Surrogate-model predictions

- Pbam Ti$_9$Se$_2$(100) with a Pnma ZrGe(001) overlayer: ML-r2SCAN+rVV10 interface separation energy 3.3 J/m²
- P4mm BaTiO$_3$(100) with an I-4 Cu$_2$ZnSnSe$_4$(100) overlayer: ML-r2SCAN+rVV10 interface separation energy 0.42 J/m²
- P-3m1 BaMg$_2$As$_2$(10-11) with a Pnma MoGe$_2$(100) overlayer: ML-r2SCAN+rVV10 (remark: this method failed a lab check: work of separation) interface separation energy 1.06 J/m²
- I4/mmm Dy$_2$O$_2$Te(102) with a P4/mmm NbRu(111) overlayer: ML-r2SCAN+rVV10 (remark: this method failed a lab check: work of separation) interface separation energy 2.15 J/m²
- Cmce Bi$_2$TeO$_6$(010) with an I4/mmm Pt$_2$Si(100) overlayer: ML-r2SCAN+rVV10 (remark: this method failed a lab check: work of separation) interface separation energy 1.61 J/m²
- P6/mmm TiB2(10-11) on R-3m RbPrSe2(10-11): ML-r2SCAN+rVV10 (remark: this method failed a lab check: work of separation) interface separation energy 0.76 J/m²
- Fm-3m Al(110) on Pm-3m RbGeI3(100): ML-r2SCAN+rVV10 (remark: this method failed a lab check: work of separation) interface separation energy 0.59 J/m²
- Pnma CoB(001) on Pm-3m LaSn3(111): ML-r2SCAN+rVV10 interface separation energy 2.8 J/m²
- P4/nmm AgLaOS(001) with a P6$_3$/mmc TaS$_2$(0001) overlayer: ML-r2SCAN+rVV10 (remark: this method failed a lab check: work of separation) interface separation energy 0.99 J/m²
- P4132 Ta3Al2C(100) on I4/mmm Bi2O2Se(112): ML-r2SCAN+rVV10 (remark: this method failed a lab check: work of separation) interface separation energy 2.81 J/m²
- P4/nmm SnO(001) with an Im-3m Fe(100) overlayer: ML-r2SCAN+rVV10 (remark: this method failed a lab check: work of separation) interface separation energy 1.37 J/m²
- Fm-3m TaN(100) with a P6/mmm VB$_2$(10-12) overlayer: ML-r2SCAN+rVV10 interface separation energy 4.6 J/m²
- wolframite-type InTaO$_4$(−111)–Mg(0001) interface: ML-r2SCAN+rVV10 (remark: this method failed a lab check: a work of adhesion's change between two substrates) work of interfacial separation per unit area 1.73 J/m²
- Fm-3m NaBr(100) on R-3m RbTmS2(0001): ML-r2SCAN+rVV10 interface separation energy 0.18 J/m²
- Pm-3m SrTiO$_3$(100) with a P2$_1$/c Bi$_2$O$_3$(10-1) overlayer: ML-r2SCAN+rVV10 interface separation energy 1 J/m²
- Pnma PtGe(001) on P63mc InN(10-10): ML-r2SCAN+rVV10 (remark: this method failed a lab check: work of separation) interface separation energy 2.89 J/m²
- Pm-3m HfIr3(111) on I4122 CdAs2(100): ML-r2SCAN+rVV10 (remark: this method failed a lab check: work of separation) interface separation energy 2.26 J/m²
- Pnnm RuP$_2$(101) with a Fm-3m LaP(100) overlayer: ML-r2SCAN+rVV10 interface separation energy 1.82 J/m²
- P63/mmc Pt2B(0001) on R-3m Ti5Al2C3(0001): ML-r2SCAN+rVV10 interface separation energy 5.95 J/m²
- I41/amd Sn(110) on P63/mmc Tc(10-10): ML-r2SCAN+rVV10 interface separation energy 2.87 J/m²
- Fm-3m CaF$_2$(111) with an I4/mmm Ba$_2$ZnN$_2$(110) overlayer: ML-r2SCAN+rVV10 interface separation energy 0.53 J/m²
- Fd-3m Ge(100) with a Pm-3m Na$_3$OCl(100) overlayer: ML-r2SCAN+rVV10 interface separation energy 1.39 J/m²
- orthorhombic perovskite-type LaGaO$_3$(010)–Rh(111) interface: ML-r2SCAN+rVV10 (remark: this method failed a lab check: a work of adhesion's change between two substrates) work of interfacial separation per unit area 2.1 J/m²
- Fm-3m K$_2$Se(110) with a R3c BiAlO$_3$(11-20) overlayer: ML-r2SCAN+rVV10 interface separation energy 1 J/m²
- Fd-3m ScNi$_2$(100) with a Pm-3m LaSn$_3$(110) overlayer: ML-r2SCAN+rVV10 interface separation energy 2.87 J/m²
- P4/mbm Hf3Si2(111) on Cmcm ScGe2(010): ML-r2SCAN+rVV10 interface separation energy 3.28 J/m²
- Fm-3m PrN(100) with a P2$_1$3 RhSi(100) overlayer: ML-r2SCAN+rVV10 (remark: this method failed a lab check: work of separation) interface separation energy 1.74 J/m²
- Fm-3m PbTe(100) with a Fm-3m CrN(100) overlayer: ML-r2SCAN+rVV10 interface separation energy 0.68 J/m²
- I4/mmm Tb$_2$O$_2$Te(101) with an I4$_1$/amd Sn(110) overlayer: ML-r2SCAN+rVV10 (remark: this method failed a lab check: work of separation) interface separation energy 0.8 J/m²
- I4$_1$/amd LuPO$_4$(100) with a P4/mmm CoPt(100) overlayer: ML-r2SCAN+rVV10 (remark: this method failed a lab check: work of separation) interface separation energy 0.74 J/m²
- R-3m B$_6$As(10-11) with a Fd-3m La$_2$Zr$_2$O$_7$(110) overlayer: ML-r2SCAN+rVV10 interface separation energy 0.97 J/m²
- I4/mcm BaTe$_2$(100) with a Pnma GeS(100) overlayer: ML-r2SCAN+rVV10 interface separation energy 0.4 J/m²